Neither calculated nor measured, every value below is a machine-learned model's estimate of what the named method would find. Some random noise has been added.

When an interface holding P impurities at 5.7e14 cm⁻² between Cr(110) and TaN-terminated TaN(11-21) (ε-TaN structure) (remark: this method has passed no lab check, and failed one on pairs that react) is treated with ML-r2SCAN+rVV10, the relaxed separation work is 2.0 J m⁻².
For Ir(111)/Sr-terminated SrHfO3(010) (orthorhombic perovskite type) with 11.0 Ti atoms per square nanometre between film and substrate (remark: not checked against measurements), the ML-DFT-r2SCAN relaxed work of separation (impurity left on the energetically preferred surface) is 1.7 J m⁻².
Question: For a layer of Rh(111) on a substrate of Ta-terminated TaN(0001) (tungsten carbide structure) with 0.44 ML of H sandwiched between them (remark: this method has passed no lab check, and failed one on pairs that react), what is the interfacial work of separation (both surfaces relaxed, impurity retained by the one that binds it more strongly) in ML-r2SCAN+rVV10? Answer: 4.2 J m⁻².
Based on ML-DFT-r2SCAN, the interfacial work of separation for SiO2(0001) (quartz structure) coated with Rh(001), with a sheet density of 1.2e15 O atoms per cm² at the boundary (remark: not checked against measurements) is estimated at about 0.1 J m⁻².
The ML-r2SCAN+rVV10 data give the work of adhesion (energy per area to part the interface into relaxed surfaces, leaving the impurity where the energy is lower) for Co(0001) on TiC(110) (rock salt type) with 8.5 Cl atoms per square nanometre where the two meet (remark: this method has passed no lab check, and failed one on pairs that react) as about 0.75 J m⁻².
Method: ML-DFT-r2SCAN; property: relaxed work of separation (impurity left on the energetically preferred surface); structure: the W(110)/LaAlO3(10-14) (rhombohedral perovskite type) junction incorporating Cl at a coverage of 0.42 ML (remark: not checked against measurements); value: about 0.0 J m⁻².
